Properties predicted by machine learning for known or invented materials (not calculations):

With ML-r2SCAN, we obtain for a neutral N vacancy in ZnAlON (Pmc21) (N-rich) an E_form of 4.49 eV.
Calculations on non-crystalline strontium yttrium aluminum oxide (Y/(Sr+Y+Al) = 0.24, Al/(Sr+Y+Al) = 0.21) with ML-HSE06 (remark: a learned potential made the glass) yield an estimated electronic gap counting tail states of 4.38 eV.
Calculations on the (110) surface of AgInP₂Se₆ (C2) with an ML model of the study of adsorption in HSE06+D4 (starting from r2SCAN+rVV10's structures) yield a CO adsorption energy (HSE06+D4) of -0.35 eV.
With ML-r2SCAN+U and HSE06, we obtain for Mn₂FeAgAu₂S₂O₁₃ (C2/m) an electronic contribution to the dielectric constant of 4.03.
Calculations on AcAgMgTe3 (P1) with ML-r2SCAN+rVV10 yield a valence-band hole effective mass of 0.68 m_0.
Calculations on ZrTe₂/MoSi₂N₄ monolayer with ML-r2SCAN+rVV10 yield an unrelaxed interfacial cleavage energy of 0.28 J m-2.
Calculations on monolayer MoSe2 on Hf(10-10) with ML-r2SCAN+rVV10 with HSE06 band edges (remark: this method failed a lab check) yield a ΦBn of 0.87 eV.
Calculations on non-crystalline Zr-Te-O (cation ratio Zr:Te = 76:24) with ML-r2SCAN with HSE06's shift (remark: a learned potential made the glass; this method failed a lab check) yield an estimated Tauc band gap of 4.18 eV.
Calculations on substitutional chlorine on the oxygen site in Ca₃Mg₂Be₆Sb₄O₁₉ (Ibca) (growth conditions giving the lowest defect formation energy) with ML-r2SCAN with HSE06 band edges (remark: further charges may be stable) yield a formation energy for EF in the middle of the band gap of 2.38 eV.
With ML-HSE06, we obtain for amorphous Si58Sr23Fe12Al7 oxide (remark: a learned potential made the glass) an estimated electronic gap counting tail states of 4.86 eV.
Calculations on the In₀.₃₁₂₅Al₀.₅₆₂₅Ga₀.₁₂₅N/CdₓZn₁₋ₓO (x = 0.1875) interface on ZnO(0001) with ML-HSE06 + spin-orbit coupling (remark: this method failed a lab check) yield a conduction band offset ΔEc (positive if lower in the first layer) of -0.55 eV.
Calculations on the (110) surface of Mg₂SnCN₄ (Pmn2₁) (from the bulk band edges) with ML-r2SCAN yield an IP of 4.85 eV.
Calculations on an isolated Cu impurity in Ti (P6₃/mmc) with ML-r2SCAN yield a ΔH_sol (elemental solute reference) of 0.38 eV.
With ML-r2SCAN+rVV10, we obtain for non-crystalline In-Te-Se (34 at.% Te and 24 at.% Se, balance In) (remark: a learned potential made the glass) an energy of formation from the elements of -0.40 eV atom⁻¹.
Calculations on the (103) surface of NaGaTe₂ (I-42d) with an ML model of the study of adsorption in HSE06+D4 (starting from r2SCAN's structures) yield a ΔE_ads of H (HSE06-D4) of 0.57 eV.
Calculations on Ag(110)/ZrSe₃ monolayer with ML-r2SCAN+rVV10 with HSE06 band edges (remark: this method failed a lab check) yield a ΦBn of 0.32 eV.